{"formula": "HfTe2", "sg": "P-3m1", "case": "neutral Hf-site vacancy, Hf-rich", "xc": "ML-r2SCAN+rVV10", "formation energy [eV]": 4.70}
{"formula": "HgCdTe2", "sg": "Pbcn", "case": "neutral Te-site vacancy, Te-rich", "xc": "ML-r2SCAN+rVV10", "formation energy [eV]": 1.47}
{"formula": "Ca5In6O14", "sg": "Cmc2_1", "case": "neutral O-site vacancy, O-rich", "xc": "ML-DFT-r2SCAN", "formation energy [eV]": 3.83}
{"formula": "K2SiP2", "sg": "Ibam", "case": "neutral K-site vacancy, K-rich", "xc": "ML-r2SCAN+rVV10", "formation energy [eV]": 2.37}
{"formula": "Tm15Co16Ir17", "sg": "F-43m", "case": "neutral Ir-site vacancy, Ir-rich", "xc": "ML-DFT-r2SCAN", "formation energy [eV]": 0.46}
{"formula": "CuGa12O19", "sg": "P6_3/mmc", "case": "neutral O-site vacancy, O-rich", "xc": "ML-DFT-r2SCAN", "formation energy [eV]": 3.74}
{"formula": "CdMg3O4", "sg": "P3m1", "case": "neutral O vacancy, O-rich", "xc": "ML-DFT-r2SCAN", "formation energy [eV]": 3.45}
{"formula": "Cs2Os3O5Br7", "sg": "C222_1", "case": "neutral O-site vacancy, O-rich", "xc": "ML-DFT-r2SCAN", "formation energy [eV]": 3.54}
{"formula": "IrPd2Ga2", "sg": "Cmmm", "case": "neutral Pd vacancy, Pd-rich", "xc": "ML-DFT-r2SCAN", "formation energy [eV]": 1.04}
{"formula": "Th6GaTe2S3", "sg": "C2/m", "case": "neutral Ga-site vacancy, Ga-rich", "xc": "ML-r2SCAN+rVV10", "formation energy [eV]": 2.69}
{"formula": "Mg11As4S5", "sg": "I-4m2", "case": "neutral S-site vacancy, S-rich", "xc": "ML-DFT-r2SCAN", "formation energy [eV]": 4.90}
{"formula": "Li2Ge3O7", "sg": "P2_1/m", "case": "neutral O-site vacancy, O-rich", "xc": "ML-DFT-r2SCAN", "formation energy [eV]": 3.68}
{"formula": "CaNiZnF6", "sg": "Cmcm", "case": "neutral Ni-site vacancy, Ni-rich", "xc": "ML-DFT-r2SCAN", "formation energy [eV]": 6.19}
{"formula": "Ba6Au2Si9", "sg": "Fmm2", "case": "neutral Ba vacancy, Ba-rich", "xc": "ML-DFT-r2SCAN", "formation energy [eV]": 2.93}
{"formula": "TlCuPS3", "sg": "P21/c", "case": "neutral Cu vacancy, Cu-rich", "xc": "ML-r2SCAN+rVV10", "formation energy [eV]": 0.94}
{"formula": "Ac3Al2ScO9", "sg": "P21/c", "case": "neutral Ac vacancy, Ac-rich", "xc": "ML-DFT-r2SCAN", "formation energy [eV]": 13.00}